crystal  space group  system  functional  remark  result
silver scandium aluminum oxide (Ag<sub>2</sub>ScAlO<sub>4</sub>)  P-3m1, No. 164  -  ML-DFT (r2SCAN)  -  mean κ<sub>lat</sub> at 300 K with no phonon–isotope scattering (r2SCAN phonon BTE) 20 W/(m·K)
calcium zinc oxide (CaZnO<sub>2</sub>)  R-3m, No. 166  -  ML-r2SCAN+U  without LO-TO splitting  maximum zone-center phonon frequency (no LO-TO splitting) 551 cm^-1
NiAsSe homobilayer  -  -  ML-r2SCAN+rVV10  this method failed a lab check  separation work 0.49 J/m2
hafnium rhenium osmium oxide (Hf<sub>3</sub>ReOs<sub>2</sub>O)  Fd-3m, No. 227  (331) surface  ML-DFT (r2SCAN)  -  surface energy 2.6 J/m2